Predictions of a model fitted to DFT for real and hypothetical materials.

At the ML-r2SCAN+rVV10 level, 2L-HfTe₂ (remark: this method failed a lab check) shows an ideal work of separation of 0.310 J/m^2.

At the ML-r2SCAN+rVV10 level, 2L-V₂PtS₇ (remark: this method failed a lab check) shows an ideal work of separation of 0.325 J/m^2.